According to ML-r2SCAN meta-GGA, In3Zn2Zr in P-4m2 has a sunlight absorbed by an opaque piece of 40.2 %.